A fitted model's guesses for materials that may not exist (not calculations).

formula; space group; functional; birefringence Δn at 589 nm
Li₂Ba₂B₁₀O₁₉H₂; C2; ML-r2SCAN shifted to the HSE06 gap; 0.03
CaBa₂Ge₂O₇; P4̄2₁m; ML-r2SCAN shifted to the HSE06 gap; 0.024
SrEuCN₂Br₂; Cm; ML-r2SCAN shifted to the HSE06 gap; 0.20
BiRbCl₄; Cmc2₁; ML-r2SCAN+rVV10 shifted to the HSE06 gap; 0.04
ReMnBe₂O₆; R3̄; ML-r2SCAN+U shifted to the HSE06 gap; 0.3
Mo₃PbO₈; P3̄; ML-r2SCAN+U shifted to the HSE06 gap; 0.21
IrO₂H; R3̄m; ML-r2SCAN shifted to the HSE06 gap; 0.19
ZrMg₂O₄; P4₁22; ML-r2SCAN+U shifted to the HSE06 gap; 0.011
GaLa2O4Br; P4/mmm; ML-r2SCAN shifted to the HSE06 gap; 0.03
C15H24Cl2MnN24S8; R3; ML-r2SCAN+rVV10 shifted to the HSE06 gap; 0.12
Li4AsSbSe6; P-1; ML-r2SCAN shifted to the HSE06 gap; 0.6
NbO2F; P3m1; ML-r2SCAN shifted to the HSE06 gap; 0.25
AsMnCr2O8; P-3m1; ML-r2SCAN+U shifted to the HSE06 gap; 0.16
Mn₂Sr₂O₂SeS; Cm; ML-r2SCAN shifted to the HSE06 gap; 0.15
NaBr₂Cl₃; Pmmn; ML-r2SCAN shifted to the HSE06 gap; 1.4
GaCdO₂; P1̄; ML-r2SCAN shifted to the HSE06 gap; 0.8